Learned estimates of DFT results for possibly hypothetical materials.

We ran ML-r²SCAN on SiAg$_{2}$ in P-3m1, trigonal and found that its rms Fermi velocity is 10.8 ×10⁵ m/s.
We ran ML-r²SCAN on Au$_{4}$Ni$_{2}$BiSb in I4/mmm, tetragonal and found that its rms Fermi velocity is 6.42 ×10⁵ m/s.